# Values estimated by a neural network for materials that may not exist (not calculations)

We ran ML-r2SCAN+U and HSE06 on RbCrMo2O8 in Pnma, No. 62 and found that its IR intensity of the most intense mode is 2684 km/mol. When LuSc(BO3)2 in R-3, No. 148 is calculated with ML-r2SCAN shifted to the HSE06 gap, the Δn at 589 nm is 0.063. When P42/mnm TaO2(100) on R-3c IrF3(0001) is calculated with ML-r2SCAN+rVV10 with HSE06 band edges (remark: this method failed a lab check), the p-SBH is 1.47 eV. When MoB on Cd2SeTe(001) is calculated with ML-r2SCAN with HSE06 band edges (remark: this method failed a lab check), the p-SBH is 0.99 eV. When La3GdZr4O14 in R-3m, No. 166 is calculated with ML-DFT-HSE06, the predicted band-gap energy (incl. SOC) is 5.23 eV. We ran ML-r2SCAN shifted to the HSE06 gap on La3BiMo2O12 in C2, No. 5 and found that its Abbe number Vd is 23.4. When V4O9 in Pnma, No. 62 is calculated with ML-DFT-r2SCAN, the unscreened intraband plasma energy is 1.47 eV. When Ni4Pd4Cu in I4/mmm is calculated with ML-DFT-r2SCAN, the plasmonic figure of merit −ε′/ε″ at 633 nm is 0.77. When Pd2ScSn in Fm-3m, No. 225 is calculated with ML-DFT-r2SCAN, the lowest bulk plasmon energy is 12.9 eV. We ran ML-DFT-r2SCAN on Y9Tm3Ga4Cu3Se3 in Immm, No. 71 and found that its Debye temp. is 303 K. We ran ML-DFT-r2SCAN on BaPr2MgO5 in I4/mcm and found that its phonon free energy Fph(298 K) is 15 meV/atom. When Tl2CO in C2221, No. 20 is calculated with ML-DFT-r2SCAN, the electronic polarisability is 14.4 Å³ per formula unit. When RbNa3K12Si4O16 in P63/mmc, No. 194 is calculated with ML-r2SCAN shifted to the HSE06 gap, the ordinary refractive index at 589 nm is 1.59. We ran ML-r2SCAN+U on TiCF7 in I4/mmm and found that its vt is 2.26 km s⁻¹. When CsAu6Sb2 in P4/mmm is calculated with ML-DFT-r2SCAN, the density of states at the Fermi level is 0.261 per eV per atom. We ran ML-DFT-r2SCAN on La3Ru2Ga4 in P4/mmm, No. 123 and found that its predicted band-gap energy (incl. SOC) is 0.00 eV. When the Si-ended La2SiO5(010)/Ce(111) interface is calculated with ML-r2SCAN+rVV10 (remark: this method failed a lab check), the contact angle θ is 94 degrees. We ran ML-DFT-r2SCAN on La6NiIn2 in P-62m and found that its reflectivity for light of wavelength 450 nm is 57.2 %. When Li5NiO4F6 in P21, No. 4 is calculated with ML-r2SCAN+U, the ΔE to next VB (same spin) is 0.020 eV. We ran ML-DFT-r2SCAN on Mg8In2GeIr6N in I-4, No. 82 and found that its reflectivity for light of wavelength 650 nm is 56.6 %. When Mg2Zr3MnZn2Pt3 in Imm2, No. 44 is calculated with ML-DFT-r2SCAN, the lowest bare plasma energy over all polarisations is 1.86 eV. We ran ML-r2SCAN+U and HSE06 on ZnMoF6 in R-3, No. 148 and found that its frequency of the strongest IR mode is 513 cm^-1. When FrPbCl3 in Cmcm is calculated with ML-r2SCAN+rVV10, the effective hole mass along the crystallographic c axis is 0.33 m₀. We ran ML-r2SCAN+rVV10 on C3H4Cl2CuN2I in P21/c, No. 14 and found that its energy difference from the first conduction band to the next with the same spin is 0.00 eV.